Estimated by a model fitted to DFT

crystal	symmetry	case	functional	remark	result
wurtzite GaN	-	nearest-neighbor pair of interstitial N and Sr substituting for Ga	surrogate HSE06	-	binding energy with the Fermi level at the valence band's top 1.53 eV
monoclinic HfO2	-	Be on the Hf site paired with the Hf vacancy	estimated HSE06	-	defect-pair binding energy for Be_Hf(0) + v_Hf(0) → Be_Hf–v_Hf(0) 1.62 eV
HfSiO4	I41/amd	N substituting for O and Be at a site normally held by Si on neighbouring sites	ML-estimated HSE06	shallow levels aren't counted	position of the -2/-3 level above the VBM 4.34 eV
bixbyite Y2O3	-	complex of B replacing an Y atom and a F_i interstitial	ML-predicted HSE06	shallow levels aren't counted	(0/-1) level measured from the valence band maximum 1.61 eV